Approximate values from a learned model for known or invented materials (not simulated directly)

| compound | symmetry | theory | result |
|---|---|---|---|
| Ag(C6H6)(ClO4) | Cmcm | ML-r2SCAN+rVV10 | electron density-of-states effective mass 3.1 m_0 |
| CuBe2AlSe4 | I-42m | ML-DFT (r2SCAN) | specific heat at constant volume at 298 K 0.405 J g⁻¹ K⁻¹ |